# Properties predicted by machine learning for real and hypothetical materials (not first-principles results)

With ML-r2SCAN, quasi-harmonic to first order, we obtain for Fe2Ni3 (C2/m, #12) a r2SCAN-calculated average linear thermal expansivity at T = 300 K of 12 ppm/K.
Calculations on CrGe2O5 (Pbam) with ML-r2SCAN, quasi-harmonic to first order yield a r2SCAN-calculated average linear thermal expansivity at T = 300 K of 6 ppm/K.
Calculations on CaY2O4 (P21) with ML-r²SCAN yield a mean linear CTE at 300 K of 10 ppm/K.
Calculations on Ca15Ga9FeP (P4/mmm, #123) with ML-r2SCAN, quasi-harmonic to first order yield a r2SCAN-calculated average linear thermal expansivity at T = 300 K of 18 ppm/K.